| Crystal | Space group | Case | Theory | Result |
|---|---|---|---|---|
| MnAl4Ge2Pb5 | P4mm | (110) surface | ML-r2SCAN meta-GGA | adsorption energy of OOH by r2SCAN 2.74 eV |
| TiHf4S3(01-18) slab | R-3m | - | an ML model of the study of adsorption in HSE06+D4 (starting from r2SCAN's structures) | adsorption energy of O by HSE06+D4 -3.00 eV |
| AlCo4Sc(111) slab | F-43m | - | an ML model of the study of adsorption in HSE06+D4 (starting from r2SCAN's structures) | adsorption energy of H by HSE06+D4 -0.87 eV |
| BiSnPd4(120) slab | Pmn2_1 | - | ML-RPBE | adsorption energy of N by RPBE 1.63 eV |